Approximate values from a learned model:

When F at the O position in tetragonal Sr₃Mg₃S₂O₄ (space group #87) is calculated with ML-r2SCAN+rVV10 with HSE06 band edges (remark: further charges may be stable), the transition level above valence band (+1/0) is 4.1 eV.
When YGaO₃/Ba₀.₅Sr₀.₅Zr₀.₅Ge₀.₅O₃, strained to LaGaO₃ (001) is calculated with an ML model of a dielectric-dependent hybrid with spin–orbit coupling (remark: this method failed a lab check), the hole barrier from the first layer into the second is 0.2 eV.
When a (001)-oriented orthorhombic Gd₂TiO₆ surface (space group #19) (from the bulk band edges) is calculated with ML-DFT-r2SCAN, the ionization potential is 6.8 eV.
When melt-quenched amorphous 22.7B₂O₃·40.5TiO₂·36.8SiO₂ is calculated with ML-r2SCAN+rVV10 (remark: a learned potential made the glass), the formation energy is -2.9 eV/atom.
We ran ML-DFT-HSE06 on monoclinic Ba₂Al₂O₂Te₃ (space group #12) and found that its electronic permittivity is 5.2.
When Cl at the O position in rhombohedral magnesium orthotellurate (space group #148) is calculated with ML-r2SCAN with HSE06 band edges (remark: further charges may be stable), the transition level above valence band (0/-1) is 4.3 eV.
When MnVS3 (space group P21/m) is calculated with ML-r2SCAN+U, the estimated band gap is 0.0 eV.
We ran ML-DFT-r2SCAN on a (1-14)-oriented triclinic Lu₄Sc₉Ge₂S₁₁ surface (space group #2) and found that its work function is 2.9 eV.
We ran ML-r2SCAN+rVV10 on monoclinic TiP₃N₆ (space group #4) and found that its formation energy is -0.8 eV per atom.
We ran ML-DFT-r2SCAN on TlBa3N3 (space group P63/m) and found that its estimated band gap is 0.3 eV.
We ran ML-r2SCANh on a neutral vacancy on the O sublattice in tetragonal Nd₄Si₂O₇S₃ (space group #141) (in the oxygen-rich limit) and found that its formation energy is 6.0 eV.
When amorphous Ge11Y11Te78 is calculated with ML-r2SCAN+rVV10 (remark: a learned potential made the glass), the Young's modulus is 22 GPa.